Predictions of a model fitted to DFT for known or invented materials (not simulated directly)

Calculations on Fe vacancy (V_Fe) diffusion in LaFeGa4 (Pmma) (path: the easiest) with ML-r2SCAN on a learned potential's paths yield a migration barrier of 1.6 eV.

With ML-DFT (r2SCAN), we obtain for the (10-12) surface of Mg5Pd2 (P6_3/mmc) a work function of 3.7 eV.